Estimates for ideal, clean interfaces

ZnSe (110) (F4̄3m) with a ScAlN₂ (010) (Pmc2₁) [wurtzite (10-10)] overlayer; surrogate r2SCAN+rVV10; work of separation 1.02 J/m^2
MgF₂ (100) (P4₂/mnm) with a V₂AlC (0001) (P6₃/mmc) overlayer; surrogate r2SCAN+rVV10 (remark: this method failed a lab check: work of separation); work of separation 0.81 J/m^2
VTc (111) (Pm3̄m) with a Nd (0001) (P6₃/mmc) overlayer; surrogate r2SCAN+rVV10; work of separation 3.54 J/m^2
Ni₃Se₂ (011̄2) (R32) with a TiO (201) (C2/m) overlayer; surrogate r2SCAN+rVV10; work of separation 2.12 J/m^2